Estimates from a network trained on simulations for possibly hypothetical materials.

ML-r²SCAN predicts that Rb₂K₃F₅ (C2/m) has an estimated VBM–CBM gap of 6.59 eV.

ML-HSE06 + spin-orbit coupling gives the interface of Hg₀.₁₈₇₅Zn₀.₆₂₅Cd₀.₁₈₇₅S₀.₄₃₇₅Se₀.₅₆₂₅ with GaAsP (P fraction 0.875) on GaAs(110) (remark: this method failed a lab check) an electron barrier from Hg₀.₁₈₇₅Zn₀.₆₂₅Cd₀.₁₈₇₅S₀.₄₃₇₅Se₀.₅₆₂₅ into GaAs₀.₁₂₅P₀.₈₇₅ of 0.56 eV.

ML-r²SCAN gives Ba3U2VO9 (P-3m1) an estimated VBM–CBM gap of 0.27 eV.

an ML model of a dielectric-dependent hybrid + spin-orbit coupling gives LaGa0.75Sc0.25O3/CaZr0.75Ti0.25O3 on YScO3(001) (remark: this method failed a lab check) a hole barrier from LaGa₀.₇₅Sc₀.₂₅O₃ into CaZr₀.₇₅Ti₀.₂₅O₃ of 0.28 eV.